These calculated values have been blurred a little, so none is exact

At the approximate HSE06 level, substitutional nitrogen on the oxygen sublattice next to tantalum on the hafnium site in ferroelectric orthorhombic HfO2 shows a +4/+3 charge-state transition energy above the VBM of 1.79 eV.

According to approximate HSE06, interstitial C adjacent to substitutional C on the Si site in diamond cubic Si has a pair binding energy (C_Si(0) + C_i(0) → C_Si–C_i(0)) of 1.68 eV.

According to approximate HSE06, Be on Si's site next to P on C's site in 4H-SiC has a binding energy of the pair in charge state -1 of 2.08 eV.